# Values estimated by a neural network for possibly hypothetical materials (not simulated directly)

Within ML-r2SCAN+rVV10, a-Zr0.55Ti0.29Hf0.16O2 (remark: a learned potential made the glass) is found to have a Young's modulus (Y) of 137 GPa. Within an ML model of a dielectric-dependent hybrid with spin–orbit coupling, a β-Al0.75In0.5Ga0.75O3/β-AlxIn1−xGaO3 (x = 0.75) heterostructure, strained to β-Al0.25Ga1.75O3 (−201) (remark: this method failed a lab check) is found to have a VBM of β-Al0.75In0.5Ga0.75O3 relative to β-Al0.75In0.25GaO3 of 0.3 eV.